compound & symmetry & functional & Poisson's coefficient ν \\
\hline
monoclinic C$_{10}$H$_{16}$N$_2$In$_2$ & C2/c, #15 & ML-r2SCAN+rVV10 & 0.299 \\
monoclinic Sn$_5$Ag$_4$Y$_4$Te$_9$ & P2$_1$/m, #11 & ML-r2SCAN+rVV10 & 0.285 \\
monoclinic Bi$_2$Si$_4$O$_{11}$ & P2$_1$/c, #14 & ML-r2SCAN & 0.185 \\
hexagonal Al$_3$CuAu$_2$Zr$_3$ & P$\bar{6}$2m, #189 & ML-r2SCAN & 0.289 \\
tetragonal Rh$_5$CuCr$_4$ & P4/mmm, #123 & ML-r2SCAN & 0.289 \\
RaMg5Zr2SiS12 & P-1 & ML-r2SCAN & 0.270 \\
monoclinic In$_2$Pd$_4$YPr & Cm, #8 & ML-r2SCAN & 0.352 \\
cubic Mg$_{23}$Sr$_6$Li & Fm$\bar{3}$m, #225 & ML-r2SCAN & 0.237 \\
trigonal Si$_8$Ag$_3$Pd$_{12}$Ru$_7$O$_{15}$ & P3m1, #156 & ML-r2SCAN & 0.343 \\
rhombohedral Sc$_3$Mg$_3$Y$_2$ & R3m, #160 & ML-r2SCAN & 0.260 \\
Bi2Mn2O7 & Amm2 & ML-r2SCAN+U & 0.275 \\
tetragonal Mo$_3$Ni$_4$Ga$_5$Sc$_5$Sr & I$\bar{4}$, #82 & ML-r2SCAN & 0.296 \\
ThLiB & P-62m & ML-r2SCAN & 0.257 \\
rhombohedral Ga$_2$CN & R$\bar{3}$m, #166 & ML-r2SCAN & 0.272 \\
tetragonal AuCu$_2$Pd$_2$Ni & P4/mmm, #123 & ML-r2SCAN & 0.371 \\
rhombohedral Zn$_2$GeMoP$_2$O$_9$ & R$\bar{3}$, #148 & ML-r2SCAN & 0.348 \\